Machine-learning estimates, not calculations

With surrogate hybrid DFT (HSE06), we obtain for the K-As pair (Kᵢ–As(Si)) in 4H-silicon carbide [P6₃mc] a binding energy of the complex (positive if bound) for (As(Si)–Kᵢ)⁰ from As(Si)⁺¹ + Kᵢ⁺¹ + 2 e⁻ of 0.27 eV.
With ML-estimated hybrid DFT (HSE06), we obtain for P on Al's site next to interstitial Mn in alpha-Al2O3 [R-3c] a binding energy of the complex (positive if bound) for (P(Al)–Mnᵢ)⁺⁴ from P(Al)⁺² + Mnᵢ⁺² of -1.14 eV.
Calculations on the Si-Cd pair (Si(Hf)–Cd(Hf)) in monoclinic hafnia [P2₁/c] with ML-estimated hybrid DFT (HSE06) yield a binding energy of the complex (positive if bound) for (Cd(Hf)–Si(Hf))⁺¹ from Cd(Hf)⁰ + Si(Hf)⁺¹ of 0.92 eV.